Surrogate-model predictions for materials that may not exist

formula & symmetry & system & functional & ionization potential [eV] \\
\hline
orthorhombic Fr$_{3}$KPd$_{2}$BiSb$_{3}$(010) surface & Pmn2$_{1}$, No. 31 & - & ML-r2SCAN+rVV10 & 2.2 \\
triclinic Ca$_{4}$MnN$_{4}$(001) surface & P-1, No. 2 & - & ML-DFT-r2SCAN & 2.2 \\
monoclinic Al$_{4}$HfO$_{8}$(20-1) surface & C2/m, No. 12 & - & ML-DFT-r2SCAN & 8.3 \\
TlBeCrS3 & Cmcm & (010) surface & ML-r2SCAN+rVV10 & 4.3 \\
tetragonal Ni$_{6}$O$_{5}$F$_{2}$(001) surface & I-4m2, No. 119 & - & ML-DFT-r2SCAN & 5.4 \\
Fe2Cr3O12 & P-1 & (100) surface & ML-r2SCAN+U & 8.2 \\
rhombohedral AuRhS$_{2}$(10-14) surface & R3m, No. 160 & - & ML-r2SCAN+rVV10 & 5.5 \\
orthorhombic CaCu$_{2}$AuTc$_{4}$O$_{12}$(001) surface & Immm, No. 71 & - & ML-DFT-r2SCAN & 4.8 \\